Surrogate-model predictions

{"compound": "ferroelectric orthorhombic HfO2", "system": "vacancy-Sn pair (v_{Hf}–Sn_{Hf})", "method": "surrogate hybrid DFT (HSE06)", "complex binding energy (energy released on pairing) for neutral pair from neutral constituents [eV]": 0.3}